Rough figures, taken from calculations and perturbed at random

A nearest-neighbor Mg_Hf–Nb_Hf pair in monoclinic HfO₂ [#14] was studied in approximate HSE, where its E(2−/3−) - E_VBM equals 4.71 eV.